Estimates for ideal, clean interfaces

* R-3c Zr3O(10-11)/Pm-3m ScPt3(100): surrogate r2SCAN+rVV10 work of separation 4.75 J m-2
* R3c BiAlO3(11-20)/P63/mmc LiO(11-20): surrogate r2SCAN+rVV10 work of separation 1.58 J m-2
* P42/mnm Ti2N(110)/Cmcm NbB(111): surrogate r2SCAN+rVV10 work of separation 4.09 J m-2
* Fm-3m ThGe(100) on Fm-3m LuN(100): surrogate r2SCAN+rVV10 (remark: this method failed a lab check: work of separation) work of separation 1.01 J m-2
* P21/c LaTaO4(100)/R-3m SrCN2(01-12): surrogate r2SCAN+rVV10 work of separation 1.37 J m-2
* Fm-3m TiC(100)/I-42d CuBSe2(110): surrogate r2SCAN+rVV10 (remark: this method failed a lab check: work of separation) work of separation 0.72 J m-2
* R-3m Bi2Te2Se(0001) on P-3m1 Li2CeP2(10-11): surrogate r2SCAN+rVV10 work of separation 0.39 J m-2
* C2/m As2Te3(100)/Pnma GdGaO3(100): surrogate r2SCAN+rVV10 work of separation 0.27 J m-2